{"compound": "CrSnGeO6", "space_group": "P4_2nm", "method": "ML-r²SCAN+U", "effective hole mass along the crystallographic c axis [m₀]": 4.0}
{"compound": "Ba3Mn3TeP2Pb2O18", "space_group": "P-1", "method": "ML-DFT-r2SCAN", "effective hole mass along the crystallographic c axis [m₀]": 6.4}
{"compound": "KNaO", "space_group": "P4/nmm", "method": "ML-r²SCAN+rVV10", "effective hole mass along the crystallographic c axis [m₀]": 5.6}
{"compound": "CsZnScSe3", "space_group": "Cmcm", "method": "ML-r²SCAN+rVV10", "effective hole mass along the crystallographic c axis [m₀]": 1.65}
{"compound": "RbLiZnTe2", "space_group": "I-4m2", "method": "ML-r²SCAN+rVV10", "effective hole mass along the crystallographic c axis [m₀]": 1.25}
{"compound": "AgRuO3", "space_group": "R-3", "method": "ML-DFT-r2SCAN", "effective hole mass along the crystallographic c axis [m₀]": 2.55}
{"compound": "LiCa2F5", "space_group": "I-42m", "method": "ML-DFT-r2SCAN", "effective hole mass along the crystallographic c axis [m₀]": 5.3}
{"compound": "NaCr2LaO8", "space_group": "I-4m2", "method": "ML-DFT-r2SCAN", "effective hole mass along the crystallographic c axis [m₀]": 8.9}
{"compound": "Rb2SrS5", "space_group": "I4mm", "method": "ML-r²SCAN+U+rVV10", "effective hole mass along the crystallographic c axis [m₀]": 6.1}
{"compound": "Y3AgB16RuO33", "space_group": "P-31c", "method": "ML-DFT-r2SCAN", "effective hole mass along the crystallographic c axis [m₀]": 19.2}
{"compound": "LiY(NH3)2(BeH4)3", "space_group": "P63/m", "method": "ML-DFT-r2SCAN", "effective hole mass along the crystallographic c axis [m₀]": 2.04}
{"compound": "C7H6InNTe2", "space_group": "P2_1/c", "method": "ML-r²SCAN+rVV10", "effective hole mass along the crystallographic c axis [m₀]": 0.98}
{"compound": "BaCaCeO4", "space_group": "Pbam", "method": "ML-DFT-r2SCAN", "effective hole mass along the crystallographic c axis [m₀]": 3.1}
{"compound": "CuCaGeO4", "space_group": "Cmcm", "method": "ML-DFT-r2SCAN", "effective hole mass along the crystallographic c axis [m₀]": 2.05}
{"compound": "BeAl2Te4", "space_group": "I-4", "method": "ML-r²SCAN+rVV10", "effective hole mass along the crystallographic c axis [m₀]": 0.70}
{"compound": "Mg2TePdO6", "space_group": "Pma2", "method": "ML-r²SCAN+U", "effective hole mass along the crystallographic c axis [m₀]": 7.6}
{"compound": "Ca3Ta2GePbO11", "space_group": "P63mc", "method": "ML-DFT-r2SCAN", "effective hole mass along the crystallographic c axis [m₀]": 2.80}
{"compound": "lutetium carbodiimide", "space_group": "C2/m", "method": "ML-DFT-r2SCAN", "effective hole mass along the crystallographic c axis [m₀]": 0.64}
{"compound": "Li2HBr2O6F", "space_group": "Pca21", "method": "ML-DFT-r2SCAN", "effective hole mass along the crystallographic c axis [m₀]": 9.1}
{"compound": "Cs3Co2H9", "space_group": "P6_3/mmc", "method": "ML-DFT-r2SCAN", "effective hole mass along the crystallographic c axis [m₀]": 27.6}
{"compound": "RbInThCl6", "space_group": "P312", "method": "ML-r²SCAN+rVV10", "effective hole mass along the crystallographic c axis [m₀]": 8.6}
{"compound": "NaNpTiO6", "space_group": "P-31c", "method": "ML-DFT-r2SCAN", "effective hole mass along the crystallographic c axis [m₀]": 5.8}
{"compound": "K4CaAgHgSb3", "space_group": "C2", "method": "ML-r²SCAN+rVV10", "effective hole mass along the crystallographic c axis [m₀]": 1.19}
{"compound": "bismuth orthoborate", "space_group": "C2/c", "method": "ML-DFT-r2SCAN", "effective hole mass along the crystallographic c axis [m₀]": 1.15}
{"compound": "Nd2Hf3S2Cl2O10", "space_group": "Pbcn", "method": "ML-r²SCAN+rVV10", "effective hole mass along the crystallographic c axis [m₀]": 5.9}
{"compound": "Sr2AgP", "space_group": "R-3m", "method": "ML-r²SCAN+rVV10", "effective hole mass along the crystallographic c axis [m₀]": 4.4}
{"compound": "Ti2SnMo2Pb4O15", "space_group": "Pc", "method": "ML-r²SCAN+U", "effective hole mass along the crystallographic c axis [m₀]": 2.67}
{"compound": "CsLa(SeO4)2", "space_group": "P2_1/c", "method": "ML-DFT-r2SCAN", "effective hole mass along the crystallographic c axis [m₀]": 11.3}
{"compound": "CsTl4I5", "space_group": "Immm", "method": "ML-r²SCAN+rVV10", "effective hole mass along the crystallographic c axis [m₀]": 1.54}
{"compound": "Rb2PbTa6Cl18", "space_group": "Imm2", "method": "ML-DFT-r2SCAN", "effective hole mass along the crystallographic c axis [m₀]": 5.1}
{"compound": "Na2HgPSe4", "space_group": "I-4", "method": "ML-r²SCAN+rVV10", "effective hole mass along the crystallographic c axis [m₀]": 1.77}
{"compound": "SrTh2SnTe3S3", "space_group": "P21212", "method": "ML-r²SCAN+rVV10", "effective hole mass along the crystallographic c axis [m₀]": 0.90}